According to ML-r2SCAN, Pb2S6ScU (space group P2_1/c, no. 14) (remark: without LO-TO splitting) has an ω_max(Γ) of 351 cm⁻¹. According to ML-r2SCAN+U, Bi2CoO6Pd (space group P2_1/c, no. 14) (remark: without LO-TO splitting) has an ω_max(Γ) of 566 cm⁻¹. At the ML-r2SCAN+rVV10 level, Ba2AgAlS4 (space group P21/c) (remark: without LO-TO splitting) shows an ω_max(Γ) of 471 cm⁻¹. At the ML-r2SCAN level, Cs2O12W3Zr (space group P1, no. 1) (remark: without LO-TO splitting) shows an ω_max(Γ) of 973 cm⁻¹. According to ML-r2SCAN+U, Cl6Co2Zn (space group P-31m, no. 162) (remark: without LO-TO splitting) has an ω_max(Γ) of 284 cm⁻¹. According to ML-r2SCAN+rVV10, SnGeTe2 (space group R3m) (remark: without LO-TO splitting) has an ω_max(Γ) of 174 cm⁻¹. According to ML-PBE0, CuBr2 (space group Fd-3m) (remark: without LO-TO splitting) has an ω_max(Γ) of 222 cm⁻¹. At the ML-r2SCAN+rVV10 level, Ba4Cd3Gd2S10 (space group Cmc2_1, no. 36) (remark: without LO-TO splitting) shows an ω_max(Γ) of 337 cm⁻¹. At the ML-r2SCAN level, Al3Ga5O16Zn4 (space group R-3m, no. 166) (remark: without LO-TO splitting) shows an ω_max(Γ) of 760 cm⁻¹. At the ML-r2SCAN+rVV10 level, BaLi2O4Se (space group Pnma, no. 62) (remark: without LO-TO splitting) shows an ω_max(Γ) of 804 cm⁻¹. According to ML-r2SCAN, AgS2Sc (space group Pnma, no. 62) (remark: without LO-TO splitting) has an ω_max(Γ) of 371 cm⁻¹. According to ML-r2SCAN, BeF4Li2 (space group Cmcm, no. 63) (remark: without LO-TO splitting) has an ω_max(Γ) of 904 cm⁻¹. According to ML-r2SCAN, MgN3SrV (space group Pmn2_1, no. 31) (remark: without LO-TO splitting) has an ω_max(Γ) of 912 cm⁻¹. According to ML-r2SCAN, InZn2 (space group Fd-3m) (remark: without LO-TO splitting) has an ω_max(Γ) of 185 cm⁻¹. According to ML-r2SCAN+U, Ba3Te3V2W4 (space group P6_3, no. 173) (remark: without LO-TO splitting) has an ω_max(Γ) of 302 cm⁻¹. At the ML-r2SCAN level, Ca6O8Zr (space group Fm-3m, no. 225) (remark: without LO-TO splitting) shows an ω_max(Γ) of 583 cm⁻¹.